compound & symmetry & case & method & result \\
\hline
Al3SbTe6 & P-31c & at 300 K & ML-r2SCAN & lattice thermal conductivity κ$_{pure}$ of isotopically pure material 1.02 W/mK \\
La (001) on top of TiO2-terminated SrTiO$_3$ (001) & - & - & ML-r2SCAN+rVV10 with HSE06 band edges & n-type SBH -0.12 eV \\
ZnSr$_2$F$_6$ & Cmce, No. 64 & - & ML-r2SCAN & ε(0) 8.6 \\
TiGaSbO$_6$(100) surface & P4$_2$nm, No. 102 & - & ML-r2SCAN+U & surface energy 1.24 J m⁻² \\